Task: estimate the ML-BEEF-vdW, on RPBE's structures result for the (02-21) surface plane of niobium chromium carbide NbCrC2 [R-3m, No. 166].
Answer: adsorption energy ΔE_H calculated with the BEEF-vdW functional -0.08 eV

Task: estimate the ML-r²SCAN result for the (100) surface plane of barium zinc silicide Ba2ZnSi [P2_1/m, No. 11].
Answer: r2SCAN Ead(CH3) 0.24 eV